A fitted model's guesses for possibly hypothetical materials (not simulated directly).

Calculations on N<sub>11</sub>H<sub>10</sub>F<sub>2</sub>O<sub>2</sub> (P-1) with ML-r²SCAN+rVV10 yield a bulk modulus of 20.5 GPa.